Estimates from a network trained on simulations for known or invented materials (not first-principles results):

ML-DFT (r2SCAN) run on Ca8YIn15O32 [R-3m, rhombohedral] finished: hole mass = 5.1 m_e